Surrogate-model predictions

With estimated HSE06 hybrid DFT, we obtain for Ba substituting for C complexed with Al substituting for Si (BaC–AlSi) in 4H-carborundum (remark: shallow levels aren't counted) a transition level below conduction band (0/-1) of 1.45 eV.
Calculations on the Li interstitial complexed with Mo substituting for Ga (Li_i–Mo_Ga) in β-gallia with estimated HSE06 hybrid DFT (remark: shallow levels aren't counted) yield a transition level below conduction band (+3/+2) of 2.48 eV.
With ML-HSE06 hybrid DFT, we obtain for Ta substituting for Zr complexed with Fe substituting for Hf (TaZr–FeHf) in monoclinic ordered Hf0.5Zr0.5O2 [#7] (an ordered alloy) (remark: shallow levels aren't counted) a transition level below conduction band (-1/-2) of 0.59 eV.
Calculations on the N interstitial complexed with Na substituting for Al (N_i–Na_Al) in theta-aluminium oxide [#12] with ML-predicted HSE06 hybrid DFT (remark: shallow levels aren't counted) yield a transition level below conduction band (-2/-3) of 2.16 eV.
Calculations on Te substituting for O complexed with Fe substituting for Hf (TeO–FeHf) in baddeleyite-type hafnium dioxide with ML-predicted HSE06 hybrid DFT (remark: shallow levels aren't counted) yield a transition level below conduction band (+5/+4) of 4.74 eV.
With ML-HSE06 hybrid DFT, we obtain for an Al vacancy complexed with Re substituting for Al (VAl–ReAl) in wurtzite aluminium nitride [#186] (remark: shallow levels aren't counted) a transition level below conduction band (-1/-2) of 2.02 eV.